Estimated by a model fitted to DFT

{"compound": "silicon", "system": "Au on Si's site next to Sn on Si's site", "method": "surrogate HSE06", "pair binding energy (Au_Si(-1) + Sn_Si(0) → Au_Si–Sn_Si(-1)) [eV]": 0.23}
{"compound": "monoclinic HfO2", "system": "Co_i-Cr_i pair", "method": "ML-HSE06", "remark": "shallow levels aren't counted", "(-1/-2) level measured from the valence band maximum [eV]": 5.3}
{"compound": "3C-SiC", "space_group": "F-43m", "system": "Bi substituting for Si in the first coordination shell of the Pd-on-Si substitution", "method": "surrogate HSE06", "binding energy (positive if they attract) (Bi_Si(+1) + Pd_Si(-1) → Bi_Si–Pd_Si(0)) [eV]": 0.38}
{"compound": "wurtzite AlN", "system": "vacancy of N next to interstitial Cr", "method": "ML-estimated HSE06", "binding energy of the -2 complex [eV]": 3.15}